ML estimates for materials that may not exist (not calculations).

Q: What does ML-r2SCAN+rVV10 give for Mn3AlO6 (Pm) (at 300 K)?
A: The median free path (heat carriers) is 41 nm.

Q: What does ML-r2SCAN+rVV10 give for Ti3I2BrN3 (I-4m2) (at 300 K)?
A: The median free path (heat carriers) is 34.8 nm.

Task: estimate the ML-r2SCAN+rVV10 result for SrTe2 (Pa-3) (at 300 K).
Answer: median free path (heat carriers) 7.5 nm

Q: What does ML-DFT (r2SCAN) give for ordered Na4.5Li4.5NO3 (Imma) (at 300 K)?
A: The median free path (heat carriers) is 8.6 nm.

Q: What does ML-r2SCAN+rVV10 give for PuCl4 (P2/c) (at 300 K)?
A: The median free path (heat carriers) is 16.3 nm.

Task: estimate the ML-r2SCAN+rVV10 result for Cu2ZnSnTe3S (Cm) (at 300 K).
Answer: median free path (heat carriers) 122 nm

Q: What does ML-r2SCAN+U give for Sr6Co4O13 (C2/m) (at 300 K)?
A: The median free path (heat carriers) is 16.5 nm.

Task: estimate the ML-DFT (r2SCAN) result for KNaHfS3 (Cmcm) (at 300 K).
Answer: median free path (heat carriers) 7.6 nm

Task: estimate the ML-r2SCAN+U result for Ba3NiAs2O9 (P4/nnc) (at 300 K).
Answer: median free path (heat carriers) 16.5 nm

Task: estimate the ML-r2SCAN+U result for MnPt3O8 (P-3m1) (at 300 K).
Answer: median free path (heat carriers) 203 nm

Task: estimate the ML-DFT (r2SCAN) result for Ca5La3Nd3HfBi3O21 (Pc) (at 300 K).
Answer: median free path (heat carriers) 19.9 nm

Q: What does ML-r2SCAN+U give for Ba10Zn2Ni3Se15O45 (P-1) (at 300 K)?
A: The median free path (heat carriers) is 18.3 nm.